| Crystal | Space group | Method | Conduction spin splitting [meV] |
|---|---|---|---|
| C18H12N4 | P-1 | ML-r²SCAN + spin-orbit coupling | 0.0 |